Crystal	Symmetry	Case	Theory	Remark	Result
Zn4Be12PoSe15	R3m	-	ML-DFT-r2SCAN	-	formation enthalpy -0.8 eV atom⁻¹
ordered CaMgGe₀.₅Si₀.₅	P4mm	B substituting for Ge	ML-DD-RSH-CAM	further charges may be stable	trap level Et − Ev (0/-1) 0.0 eV